formula  symmetry  case  theory  remark  result
Al2Si7Ni2Ru  I4/mmm  -  ML-DFT (r2SCAN)  -  bulk modulus 147 GPa
amorphous cobalt-zirconium-molybdenum-boron (64 at.% Co, 7 at.% Zr, 7 at.% Mo and 22 at.% B)  -  -  ML-DFT (r2SCAN)  a learned potential made the glass  formation energy -0.03 eV/atom
Ir₃N  #182  N vacancy hopping, path: the easiest  ML-r²SCAN on a learned potential's paths  -  migration barrier 2.18 eV
Nd₃Np₃Tl₃InAu₃S₁₅  #63  -  ML-hybrid DFT (HSE06)  4f levels left out  estimated band gap 1.53 eV
P42/mnm RuO2(100) on R-3m Bi2Se3(0001)  -  -  ML-r²SCAN+rVV10 with HSE06 band edges  this method failed a lab check  electron barrier -0.17 eV
tetragonal AlGaAs₂(100) [zincblende (110)] on top of cubic GaP(110)  -  -  ML-r²SCAN+rVV10 with HSE06 band edges  -  valence offset (film less substrate) 0.23 eV
Li₁₂NiTi₅Si₆O₂₉  #35  -  ML-DFT (r2SCAN)  -  shear modulus 74 GPa
TiAl3 on AlGaN2(10-10)  -  -  ML-r²SCAN with HSE06 band edges  this method failed a lab check  electron barrier 1.39 eV